Estimates, from a fitted model

Dy₂CoGe₃ is associated with an ML-estimated shear modulus G of 63 GPa.
Si₂As₂O has an ML-estimated shear modulus of 18 GPa.